ML estimates for materials that may not exist (not calculations)

Br2OU(20-1) (Cm); ML-r2SCAN+rVV10; γ_surf 0.23 J/m²
Au10Mn5Zn2(001) (Pma2); ML-r2SCAN meta-GGA; γ_surf 1.07 J/m²
Ni2HfGe (Fm-3m), (100) surface; ML-r2SCAN meta-GGA; γ_surf 1.99 J/m²
Br6Cs2InNa(210) (Fm-3m); ML-r2SCAN meta-GGA; γ_surf 0.20 J/m²
C2H12FN6O3P(10-1) (Cm); ML-r2SCAN+rVV10; γ_surf 0.24 J/m²
SrPt4Bi12 (Im-3), (211) surface; ML-r2SCAN meta-GGA; γ_surf 0.52 J/m²
Zr3Pt2CuIn2Sb (Amm2), (101) surface; ML-r2SCAN meta-GGA; γ_surf 1.36 J/m²
Sc12Cu6Sb (R-3), (10-11) surface; ML-r2SCAN meta-GGA; γ_surf 1.37 J/m²